Surrogate-model predictions

surrogate r²SCAN+rVV10 predicts that a film of rhodium(111) on wurtzite-structured gallium nitride (11−20) (remark: this method failed its lab check) has an interfacial cleavage energy of 2.4 J/m^2. surrogate r²SCAN+rVV10 gives rhodium(111) on top of Ti5Al2C3(0001) a work of separation (WoS) of 6 J/m^2. surrogate r²SCAN+rVV10 gives Ru5Si3(100) on top of t-ZrO2(101) (remark: this method failed a lab check: work of separation) a work of separation (WoS) of 1.7 J/m^2. surrogate r²SCAN+rVV10 predicts that a film of cadmium(0001) on SnO2-terminated cubic perovskite-structured barium stannate (001) (remark: this method failed a lab check: a work of adhesion's change between two substrates) has an interfacial cleavage energy of 1 J/m^2. surrogate r²SCAN+rVV10 gives palladium(110) on top of YCo5(10-10) a work of separation (WoS) of 4 J/m^2. surrogate r²SCAN+rVV10 predicts that titanium dioxide (100) (P4_2/mnm) on top of zirconium triselenide (001) has a work of separation (WoS) of 0.2 J/m^2. surrogate r²SCAN+rVV10 gives niobium(111) on top of titanium nickel tin (110) (remark: this method failed a lab check: work of separation) a work of separation (WoS) of 3.6 J/m^2. surrogate r²SCAN+rVV10 gives P63/mmc Pt2B(0001) on C2/m Ni3Sn4(100) a work of separation (WoS) of 3.4 J/m^2.